# Machine-learning estimates (not calculations)

Compound, Method, Remark, Work of separation W_sep [J m⁻²]
Pm-3m LaAlO3(100) on P-3m1 La2O3(0001), ML-r²SCAN+rVV10, this method failed a lab check, 1.79
P-3m1 Ag2F(10-10) on Fm-3m LaMg3(110), ML-r²SCAN+rVV10, this method failed a lab check, 3.23
"P63/mmc SrAgP(0001) on Fm-3m Cu(110), fit 3", ML-r²SCAN+rVV10, this method failed a lab check, 1.78
"Pd2Si (0001) grown on Sb2Te2Se (0001), lattice match 2", ML-r²SCAN+rVV10, this method failed a lab check, 0.96
"TiC (100) grown on LaCuOS (102), lattice match 3", ML-r²SCAN+rVV10, this method failed a lab check, 1.24
P63/mmc MoTe2(0001) on F-43m SiGe(110), ML-r²SCAN+rVV10, this method failed a lab check, 0.35
R-3m Bi(0001) on Pnma SrCaSn(101), ML-r²SCAN+rVV10, this method failed a lab check, 0.88
NaCl (100) grown on NaI (100), ML-r²SCAN+rVV10, this method failed a lab check, 0.24
TiN (100) grown on WN (10-12), ML-r²SCAN+rVV10, this method failed a lab check, 3.70
TiAl (001) grown on hexagonal Si3N4 (0001), ML-r²SCAN+rVV10, this method failed a lab check, 4.49
hexagonal MoTe2 (0001) grown on Y2O3 (110), ML-r²SCAN+rVV10, this method failed a lab check, 0.42
Sc4C3 (100) grown on RbNdS2 (10-14), ML-r²SCAN+rVV10, this method failed a lab check, 1.14
"SrNb2O6 (010) grown on ZrC (100), lattice match 2", ML-r²SCAN+rVV10, this method failed a lab check, 1.19
MgO (100) grown on HfS2 (0001), ML-r²SCAN+rVV10, this method failed a lab check, 0.36
Cmcm HfSi2(010) on Pm-3m BaZrO3(100), ML-r²SCAN+rVV10, this method failed a lab check, 1.77
Sr (0001) grown on WSe2 (0001), ML-r²SCAN+rVV10, this method failed a lab check, 0.87
KYS2 (10-14) grown on InAs (110), ML-r²SCAN+rVV10, this method failed a lab check, 0.48
Pt3Si (110) grown on Cr3Si (110), ML-r²SCAN+rVV10, this method failed a lab check, 5.22
F-43m ZnS(110) on P-43m Cu3VS4(100), ML-r²SCAN+rVV10, this method failed a lab check, 0.63
Mo2B (001) grown on OsAl2 (001), ML-r²SCAN+rVV10, this method failed a lab check, 4.25
NdCd (111) grown on HoTl (111), ML-r²SCAN+rVV10, this method failed a lab check, 2.13
AgCu2PS4 (010) grown on tetragonal BaTiO3 (100), ML-r²SCAN+rVV10, this method failed a lab check, 0.54
"Zr9S2 (001) grown on Cu (100), lattice match 2", ML-r²SCAN+rVV10, this method failed a lab check, 3.34
Na (110) grown on SrMg2Bi2 (0001), ML-r²SCAN+rVV10, this method failed a lab check, 0.61
"rhombohedral MoS2 (0001) grown on α-W (111), lattice match 4", ML-r²SCAN+rVV10, this method failed a lab check, 1.73
Be2C (111) grown on cubic CuI (110), ML-r²SCAN+rVV10, this method failed a lab check, 0.31
Ru (10-10) grown on NdOCl (001), ML-r²SCAN+rVV10, this method failed a lab check, 0.79
PrScO3 (100) grown on BP (110), ML-r²SCAN+rVV10, this method failed a lab check, 1.88
LiH (100) grown on Rb2O (100), ML-r²SCAN+rVV10, this method failed a lab check, 0.16
R-3 CaMgC2O6(10-11) on Fm-3m CaS(100), ML-r²SCAN+rVV10, this method failed a lab check, 0.56
ScNi2 (100) grown on cubic NbN (100), ML-r²SCAN+rVV10, this method failed a lab check, 2.78
"Mg (0001) grown on TaB2 (10-11), lattice match 2", ML-r²SCAN+rVV10, this method failed a lab check, 1.93